{"formula": "KTaO3/LaScO3 on LaGa0.5Y0.5O3(001)", "xc": "an ML model of a dielectric-dependent hybrid + spin-orbit coupling", "remark": "this method failed a lab check", "VBO (first layer relative to the second layer) [eV]": 0.01}
{"formula": "KNbO₃/NaTaO₃ heterojunction on a (001) SrHf₀.₅Sn₀.₅O₃ substrate", "xc": "an ML model of a dielectric-dependent hybrid + spin-orbit coupling", "remark": "this method failed a lab check", "VBO (first layer relative to the second layer) [eV]": 0.24}
{"formula": "CaSnO₃/LaAlO₃ heterojunction on a (001) LaGaO₃ substrate", "xc": "an ML model of a dielectric-dependent hybrid + spin-orbit coupling", "remark": "this method failed a lab check", "VBO (first layer relative to the second layer) [eV]": -0.79}
{"formula": "β-(Al₀.₂₅Ga₀.₇₅)₂O₃/β-Al₀.₅In₀.₅GaO₃ heterojunction on a (001) β-Al₀.₇₅Ga₁.₂₅O₃ substrate", "xc": "an ML model of a dielectric-dependent hybrid + spin-orbit coupling", "remark": "this method failed a lab check", "VBO (first layer relative to the second layer) [eV]": -0.30}
{"formula": "PbTiO₃/Sr₀.₅Pb₀.₅SnO₃ heterojunction on a (001) AgNbO₃ substrate", "xc": "an ML model of a dielectric-dependent hybrid + spin-orbit coupling", "remark": "this method failed a lab check", "VBO (first layer relative to the second layer) [eV]": 0.52}
{"formula": "SrZr0.25Hf0.75O3/LaSc0.75Y0.25O3 on Ba0.5Sr0.5Zr0.75Ti0.25O3(001)", "xc": "an ML model of a dielectric-dependent hybrid + spin-orbit coupling", "remark": "this method failed a lab check", "VBO (first layer relative to the second layer) [eV]": -0.52}
{"formula": "LaAl0.5Sc0.5O3/CaHfO3 on BiScO3(001)", "xc": "an ML model of a dielectric-dependent hybrid + spin-orbit coupling", "remark": "this method failed a lab check", "VBO (first layer relative to the second layer) [eV]": 0.48}
{"formula": "β-(In₀.₂₅Ga₀.₇₅)₂O₃/β-AlGaO₃ heterojunction on a (001) β-Ga₂O₃ substrate", "xc": "an ML model of a dielectric-dependent hybrid + spin-orbit coupling", "remark": "this method failed a lab check", "VBO (first layer relative to the second layer) [eV]": 0.24}